compound & symmetry & theory & result \\
\hline
Zr$_2$Fe$_7$ & Fmmm, #69 & ML-r²SCAN & plasma frequency 3.33 eV \\
CePt & Pnma & ML-r²SCAN & plasma frequency 2.68 eV \\
Ca$_9$Y$_2$Zn$_{24}$In$_3$Co$_4$ & R3m, #160 & ML-r²SCAN & plasma frequency 2.31 eV \\
Ho$_2$B$_{17}$ & R-3m, #166 & ML-r²SCAN & plasma frequency 4.66 eV \\
ThNi$_2$ & Cmc2$_1$, #36 & ML-r²SCAN, from the Fermi surface & mean plasma frequency 2.71 eV \\
Zr3Pt2Zn & P4/mmm & ML-r²SCAN & plasma frequency 4.42 eV \\
Y12Cu5Al & Immm & ML-r²SCAN & plasma frequency 1.51 eV \\
In$_8$BiPbSe$_4$ & Cm, #8 & ML-r²SCAN & plasma frequency 2.57 eV \\
Sc$_4$BiC$_2$S & P-6m2, #187 & ML-r²SCAN & plasma frequency 3.48 eV \\
Ba$_4$Sc$_7$AlSi$_6$W$_2$ & P4mm, #99 & ML-r²SCAN & plasma frequency 1.80 eV \\
CuNiIr2Pt2 & P4/mmm & ML-r²SCAN & plasma frequency 5.74 eV \\
Ce2Co3Ru & R-3m & ML-r²SCAN & plasma frequency 2.89 eV \\